Properties predicted by machine learning for known or invented materials (not first-principles results)

PaTe2Cl4F9 [R3]
functional: ML-r2SCAN+rVV10
shear modulus: 7 GPa

YbAlO₃ [C2/m], temperature: 300
functional: ML-r2SCAN
mean lattice thermal conductivity with one isotope of each element at 300 K by the Boltzmann equation in r2SCAN: 11 W/(m K)

AgVP2O6 [P2/c], Ag and V on each other's sites, charge: 0
functional: ML-r2SCAN+rVV10
energy to exchange two nearby atoms: 1.8 eV

a-Si₀.₅₇Sc₀.₃₇Al₀.₀₆O₁.₇₈₅
functional: ML-HSE06
remark: a learned potential made the glass
estimated gap with tail states: 5.6 eV

KGd2TaMn2Sb2O13 [P21/m]
functional: ML-r2SCAN and r2SCAN+rVV10
static dielectric constant: 19

HgF₂(110)/trigonal SiO₂(101̄1), fit 2
functional: ML-r2SCAN+rVV10 with HSE06 band edges
valence offset (film less substrate): 0.2 eV

Sr5SeO4 [C2/m]
functional: ML-HSE06
electronic permittivity: 3.7

YAgSi [P2₁/m]
functional: ML-r2SCAN
shear modulus: 56 GPa

LaScO3/PbSn0.25Ti0.75O3 on SrTiO3(001)
functional: an ML model of a dielectric-dependent hybrid with spin–orbit coupling
remark: this method failed a lab check
hole barrier from the first layer into the second: -0.9 eV

Cs₂CrF₆ [I4/mmm]
functional: ML-HSE06
estimated band gap: 3.1 eV

LiMn₂O₃(1 1 0) slab [P1], from the bulk band edges
functional: ML-HSE06
ionization potential: 4.7 eV

Ag7Co6 [R-3m], (0001) surface
functional: ML-r2SCAN
adsorption energy of O by r2SCAN: 1.7 eV

Y₂IrPd₃Sb₄ [P4̄m2]
functional: ML-r2SCAN
formation energy: -0.7 eV/atom

ordered Hf₀.₆Zr₀.₄V₂H [I4/mcm]
functional: ML-r2SCAN
estimated band gap: 0.0 eV

Cu(TeH)3 [P63/m], (10-10) surface, from the bulk band edges
functional: ML-r2SCAN
ionization potential: 4.7 eV

GaY deposited on amorphous ZrO₂
functional: ML-r2SCAN
remark: a learned potential made the glass; this method failed a lab check
effective work function: 3.6 eV

a-Ge₀.₁₃Si₀.₁₅Se₀.₄₄S₀.₂₈
functional: ML-r2SCAN+D3
remark: a learned potential made the glass
estimated gap without tail states: 2.1 eV

Ca₈Ga₄Ni₃Pd [P4mm]
functional: ML-r2SCAN+rVV10
formation energy: -0.4 eV/atom

Re [P6₃/mmc], dilute Ru dopant
functional: ML-r2SCAN
heat of solution from its element: -0.4 eV

a-HfScOxNy (Hf:Sc = 90:10, O:N = 50:50)
functional: ML-r2SCAN+rVV10
remark: a learned potential made the glass
density: 9.6 g/cm³

LiIn₃Sb₂Te₂ [P4̄m2]
functional: ML-HSE06
estimated band gap: 1.0 eV

MgSnAs₂ [I4̄2d], As-site vacancy (V(As))
functional: ML-DD-RSH-CAM
remark: further charges may be stable
transition level above valence band (+1/0): 0.7 eV

ScPt₃(111) contact to CaGa₄O₇(110)
functional: ML-r2SCAN+rVV10 with HSE06 band edges
remark: this method failed a lab check
electron barrier: 1.0 eV

GaSb(100)/ZrCl₂(0001) junction
functional: ML-r2SCAN+rVV10
remark: this method failed a lab check
work of separation: 0.2 J/m²

β-Al₀.₅In₀.₅GaO₃/β-Al₀.₇₅In₀.₂₅GaO₃ heterojunction, (2̄01) orientation, at the in-plane lattice constant of β-In₀.₂₅Ga₁.₇₅O₃
functional: an ML model of a dielectric-dependent hybrid with spin–orbit coupling
remark: this method failed a lab check
hole barrier from the first layer into the second: 0.3 eV

Lu₂CO [P4/mmm]
functional: ML-r2SCAN
formation energy: -2.0 eV/atom

monolayer BiOI on ZrSiS
functional: ML-r2SCAN+rVV10 with HSE06 band edges
remark: this method failed a lab check
electron barrier: 0.0 eV

BaO [P6₃/mmc], O-site Se (Se(O)), growth conditions giving the lowest defect formation energy
functional: ML-r2SCAN with HSE06 band edges
remark: further charges may be stable
formation energy with Fermi level in mid gap: 2.0 eV

La₂AuZnSi₂(0001) slab [P6̄m2]
functional: ML-r2SCAN
work function: 2.0 eV

La₃Ti₁₇Al₁₂Pb₉ [Pm3̄m]
functional: ML-PBEsol
resistivity at 300 K: 137 μΩ cm

amorphous Si59La24Sr17 oxide
functional: ML-r2SCAN
remark: a learned potential made the glass
estimated gap with tail states: 4.5 eV

Ga₆As [R3̄m]
functional: ML-r2SCAN+rVV10
remark: without LO-TO splitting
highest zone-center phonon: 236 cm-1